ML estimates for real and hypothetical materials (not simulated directly).

Au₂CaSi (No. 63)
functional: ML-DFT (r2SCAN)
smallest eigenvalue of the unscreened plasma frequency tensor: 3.78 eV

Mo₆VSc (No. 65)
functional: ML-DFT (r2SCAN)
smallest eigenvalue of the unscreened plasma frequency tensor: 5.45 eV

ScZrP2 (R-3m)
functional: ML-DFT (r2SCAN)
smallest eigenvalue of the unscreened plasma frequency tensor: 4.98 eV

YRhPd2Ga4 (R-3m)
functional: ML-DFT (r2SCAN)
smallest eigenvalue of the unscreened plasma frequency tensor: 3.09 eV